Values estimated by a neural network:

According to ML-r2SCAN, quasi-harmonic to first order, IrTaTi₂ [P4₂/mmc, tetragonal] has a mean linear thermal expansion coefficient at room temperature from r2SCAN of 6.3 ppm/K.